{"formula": "a-La0.6B0.4O1.5 on a 1L-WS2 substrate", "xc": "ML-r2SCAN with hybrid band edges", "remark": "a learned potential made the glass; this method failed a lab check", "conduction band offset E_c(insulator) − E_c(semiconductor) [eV]": 3.43}
{"formula": "a-Ga0.5Hf0.5O1.5N0.17 on a 1L-WS2 substrate", "xc": "ML-r2SCAN with hybrid band edges", "remark": "a learned potential made the glass; this method failed a lab check", "conduction band offset E_c(insulator) − E_c(semiconductor) [eV]": 1.11}
{"formula": "a-Al0.9Be0.1O1.05N0.26 on a GaN substrate", "xc": "ML-r2SCAN with hybrid band edges", "remark": "a learned potential made the glass; this method failed a lab check", "conduction band offset E_c(insulator) − E_c(semiconductor) [eV]": 2.23}
{"formula": "a-Al0.5Ti0.5O1.5N0.17 on a SiGe substrate", "xc": "ML-r2SCAN with hybrid band edges", "remark": "a learned potential made the glass; this method failed a lab check", "conduction band offset E_c(insulator) − E_c(semiconductor) [eV]": 0.74}
{"formula": "a-Dy0.7Al0.3O1.5 on a 4H-SiC substrate", "xc": "ML-r2SCAN with hybrid band edges", "remark": "a learned potential made the glass; this method failed a lab check; 4f levels left out", "conduction band offset E_c(insulator) − E_c(semiconductor) [eV]": 0.36}
{"formula": "a-B0.7Hf0.3O1.65 on a 4H-SiC substrate", "xc": "ML-r2SCAN with hybrid band edges", "remark": "a learned potential made the glass; this method failed a lab check", "conduction band offset E_c(insulator) − E_c(semiconductor) [eV]": 2.13}
{"formula": "amorphous Tb0.6Zn0.4O1.3 on 4H-SiC", "xc": "ML-r2SCAN with hybrid band edges", "remark": "a learned potential made the glass; this method failed a lab check; 4f levels left out", "conduction band offset E_c(insulator) − E_c(semiconductor) [eV]": -0.76}
{"formula": "a-Ta0.7La0.3O1.34N0.57 on a 1L-WSe2 substrate", "xc": "ML-r2SCAN with hybrid band edges", "remark": "a learned potential made the glass; this method failed a lab check", "conduction band offset E_c(insulator) − E_c(semiconductor) [eV]": 0.94}